Neural-network predictions for known or invented materials (not first-principles results):

ML-r2SCAN run on Bi(IO3)3 [P63] finished: maximum phonon frequency = 836 cm-1
ML-r2SCAN run on ErZnPO [P4/nmm] finished: maximum phonon frequency = 608 cm-1
ML-r2SCAN+rVV10 run on C2Ag2N8O3Pb [C2/c] finished: maximum phonon frequency = 2001 cm-1
ML-r2SCAN run on MgFe2Cu4Ge2S9 [P-1] finished: maximum phonon frequency = 403 cm-1
ML-r2SCAN run on WN [Cmcm] finished: maximum phonon frequency = 712 cm-1
ML-r2SCAN run on AgMgPO4 [I-4] finished: maximum phonon frequency = 1127 cm-1
ML-r2SCAN+rVV10 run on Ga7AlP8 [F-43m] finished: maximum phonon frequency = 444 cm-1
ML-r2SCAN run on MgAl3PdF13 [C2/c] finished: maximum phonon frequency = 787 cm-1